Al2Zr5N3 (No. 166), (01-12) face by an ML model of the study of adsorption in HSE06 (starting from r2SCAN's structures) => adsorption energy of H by HSE06 -0.98 eV